Estimated by a model fitted to DFT

compound & space group & case & method & remark & result \\
\hline
rhombohedral LaAlO3 & R-3c & nearest-neighbour pair of a single N interstitial and a single In atom replacing La & estimated HSE06 & shallow levels aren't counted & transition level below conduction band (+2/+1) 3.74 eV \\
hafnon, HfSiO4 & - & complex of Sn substituting for Hf and substitutional Sr on the Si site at nearest-neighbour separation & ML-estimated HSE06 & - & binding energy of the complex formed via Sn_Hf(0) + Sr_Si(-1) → Sn_Hf–Sr_Si(-1) 0.63 eV \\
4H-SiC & P63mc & nearest-neighbour configuration of one N atom in an interstitial position and Sc substituting for Si & estimated HSE06 & shallow levels aren't counted & E(+2/+1) − E_VBM 0.12 eV \\
wurtzite AlN & - & first-neighbour pair formed by Mn at an interstitial site and the Ti-on-Al substitution & ML-predicted HSE06 & - & Fermi-level-dependent binding energy at the valence band's top -1.68 eV \\
polar orthorhombic HfO2 & - & Y on Hf's site next to interstitial N & estimated HSE06 & shallow levels aren't counted & E(+1/0) − E_VBM 2.08 eV \\
alpha-quartz SiO2 & P3221 & F_O substitutional defect next to Ca substituting for Si & ML-HSE06 & - & E_B (neutral) 6.41 eV \\
monoclinic ZrO2 & P21/c & single Cl atom replacing O adjacent to Sn occupying one Zr site & ML-HSE06 & shallow levels aren't counted & +4/+3 level below the conduction band minimum 5.2 eV \\
α-Al2O3 & - & nearest-neighbour configuration of Se at a site normally held by O and substitutional Ti on the Al site & estimated HSE06 & shallow levels aren't counted & transition level above valence band (+4/+3) 0.03 eV \\
wurtzite GaN & - & nearest-neighbour pair of one Fe atom in place of a host Ga atom and a single Mn atom replacing Ga & ML-estimated HSE06 & - & binding energy of the complex formed via Fe_Ga(0) + Mn_Ga(-1) → Fe_Ga–Mn_Ga(-1) 0.22 eV \\
Hf0.5Zr0.5O2 in hafnia's polar orthorhombic form, with Hf and Zr in alternate (001) planes & - & strontium substituting for zirconium paired with a fluorine atom at an interstitial site & ML-estimated HSE06 & - & binding energy for E_F pinned at the host's own trapped hole's level 0.93 eV \\
β-Ga2O3 & - & Fe_Ga-Hf_Ga complex & estimated HSE06 & shallow levels aren't counted & (+1/0) level measured from the valence band maximum 3.24 eV \\
bulk 2H-WSe2 & - & Cu_i-H_i complex & ML-HSE06 & shallow levels aren't counted & transition level above valence band (+2/+1) 0.77 eV \\
cubic Y2O3 & - & complex of arsenic at an yttrium site and lanthanum in place of one yttrium atom & ML-estimated HSE06 & - & neutral binding energy 0.26 eV \\
sinoite (Si2N2O) & - & Te_N-Li_i pair & surrogate HSE06 & shallow levels aren't counted & transition level below conduction band (+2/0) 2.91 eV \\